The following values are all machine-learning estimates of the named functional's results, rather than calculations or measurements. Some random noise has been added.

For the binding energy (positive if they attract) (between neutral defects) of lithium on the silicon site adjacent to beryllium on the silicon site in zincblende Si0.5Ge0.5 (No. 216, modeled as an ordered alloy), ML-predicted hybrid DFT (HSE06) yields about 0.70 eV.
Going by ML-predicted hybrid DFT (HSE06), the total neutral-cluster binding energy for a vacancy with two As and two Be on neighbouring lattice sites in diamond-cubic Ge (Fd-3m) should be 4.3 eV.
Modelling the PZn2V cluster in diamond cubic Si (remark: all defects neutral) with ML-predicted hybrid DFT (HSE06), one finds that the total vacancy-dopant binding energy is about 5.63 eV.
The ML-predicted hybrid DFT (HSE06) binding energy Eb for neutral pair from neutral constituents (positive means attraction) for the O–H complex (OGe–HGe) in diamond-cubic Ge (Fd-3m) is 1.44 eV.
With exchange and correlation described by ML-predicted hybrid DFT (HSE06), the interstitial binding energy (relative to the existing neutral cluster and a distant neutral interstitial, positive if bound) for diamond-cubic Ge containing an interstitial Ta atom attached to a monovacancy with one Sn substituted in its first shell is about 3.03 eV.
Density functional theory with ML-predicted hybrid DFT (HSE06) puts the pair binding energy (neutral defects, energy cost of separating the pair) for a missing silicon atom complexed with sulfur in an interstitial position in zinc-blende Si0.5Ge0.5 (F-43m, #216, an ordered alloy) at 3.5 eV.
Our ML-predicted hybrid DFT (HSE06) estimate of the pairing energy (neutral pair from neutral constituents, > 0 is attractive) for a defect pair of a Ga-for-Ge substitution and a Br-for-Si substitution in zincblende GeSi (an ordered alloy) is 1.8 eV.
The ML-predicted hybrid DFT (HSE06) prediction for the incremental interstitial binding energy of a monovacancy with two Si substituted in its first shell in germanium (Ge) after capturing the Fe_i defect (remark: all defects neutral) is 4.4 eV.
In this work, the binding energy of the complex for neutral defects (> 0 is attractive) for Mn at an interstitial site next to Ag at an interstitial site in diamond-cubic Ge (Fd-3m, cubic) at the ML-predicted hybrid DFT (HSE06) level is about 0.7 eV.
For the binding energy (neutral pair from neutral constituents, energy released on pairing) for the F_Si–Cr_i center in zinc blende Si0.5Ge0.5 (F-43m, an ordered alloy), the ML-predicted hybrid DFT (HSE06) value is 2.0 eV.
Going by ML-predicted hybrid DFT (HSE06), the complex binding energy (neutral defects, isolated defects minus complex) for Ge-site O next to a Mn interstitial defect (O_Ge–Mn_i) in zinc-blende Si0.5Ge0.5 (ordered mixed crystal) should be 2.38 eV.
